A fitted model's guesses for known or invented materials (not simulated directly)

ML-DFT-r2SCAN run on hexagonal ThCuBi(21-31) surface [No. 189] finished: specific surface energy = 0.94 J/m^2
ML-DFT-r2SCAN run on monoclinic Sr3PrGe10Pd6(110) surface [No. 15] finished: specific surface energy = 0.90 J/m^2
ML-DFT (LDA) run on trigonal Li2SnN2(0001) surface [No. 164] finished: specific surface energy = 0.69 J/m^2
ML-DFT-r2SCAN run on BaPd3Au2 [P6/mmm], (21-32) surface finished: specific surface energy = 1.16 J/m^2